Al₃Cu₄Ni₂ (P6̄2m, #189) was studied in ML-r2SCAN meta-GGA, where its abs((N_↑ − N_↓)/(N_↑ + N_↓)) at EF equals 3.7 %.

Within ML-r2SCAN meta-GGA, Ce₅GeSi₂ (I4/mcm, #140) is found to have an abs((N_↑ − N_↓)/(N_↑ + N_↓)) at EF of 56.9 %.